# Learned estimates of DFT results for materials that may not exist (not calculations)

Within ML-r2SCAN+rVV10, Fm-3m Cu(111) on Pnma CaSnO3(001) (remark: this method failed a lab check) is found to have a work per unit area to separate the interface into two free surfaces of 1.53 J m-2.
rhombohedral RhNiY3 (R3, rhombohedral) was studied in ML-DFT (r2SCAN), where its predicted band gap equals 0.00 eV.
Within ML-DFT (r2SCAN), P as a dilute alloying solute in hexagonal Hf (P6_3/mmc, hexagonal) is found to have a solution energy relative to the elemental solute of -0.81 eV.
orthorhombic Ni4Co3LiSi14 (Immm, orthorhombic) was studied in ML-DFT (r2SCAN), where its modulus of rigidity equals 84 GPa.
a bilayer of CrGaTe3 was studied in ML-r2SCAN+rVV10 (remark: this method failed a lab check), where its energy per unit area required to separate the layers equals 0.273 J m-2.
the SrTiO3(100)/Mg3Ti6O11(11-20) [P-3m1] heterojunction was studied in ML-r2SCAN+rVV10 with HSE06 band edges, where its hole barrier from SrTiO3 into Mg3Ti6O11 equals -2.54 eV.
tetragonal Cu3Zr2Sc (P4/mmm, tetragonal) was studied in ML-DFT (r2SCAN), where its predicted band gap equals 0.00 eV.
Within an ML model of the study of a defect (r2SCAN, against HSE06's band edges), the Cr_Si defect in Zn2SiO4-IV (remark: further charges may be stable) is found to have a defect formation energy at mid-gap under the most favorable growth conditions of 0.95 eV.
Ti12Al2Sn2Pt2O5 (Pmmn) was studied in ML-DFT (r2SCAN), where its electron-phonon resistivity at 300 K equals 96 uOhm cm.
Within ML-hybrid DFT (HSE06), monoclinic Al3Be3N5 (P2_1/c, monoclinic) is found to have a predicted band gap of 4.83 eV.
Within ML-hybrid DFT (HSE06), the O_P defect in orthorhombic InSiP3 (Pnma, orthorhombic) (remark: further charges may be stable) is found to have a charge-state transition level (+/0) referenced to the VBM of 0.45 eV.
Within ML-DFT (r2SCAN), monoclinic Fe4MnPSe4 (P2/c, monoclinic) is found to have a predicted band gap of 0.11 eV.
Within ML-r2SCAN+rVV10, NaBr(100)/YNi2(100) (remark: this method failed a lab check) is found to have a work per unit area to separate the interface into two free surfaces of 0.79 J m-2.
tetragonal Au2BeGeSe4 (I-4, tetragonal) was studied in ML-r2SCANh, where its high-frequency dielectric constant equals 10.0.
Within ML-DFT (r2SCAN), orthorhombic La2NpP (Cmcm, orthorhombic) is found to have a modulus of rigidity of 26.6 GPa.
Within ML-DFT (r2SCAN), monoclinic Mo6ZrCs8O24 (C2/m, monoclinic) (remark: without LO-TO splitting) is found to have a highest-frequency Γ mode without LO–TO splitting of 960 cm^-1.